Values estimated by a neural network for possibly hypothetical materials (not first-principles results).

When orthorhombic CsAu (P2₁2₁2₁) is calculated with ML-r²SCAN+rVV10, the hole effective mass mh* is 0.71 m₀.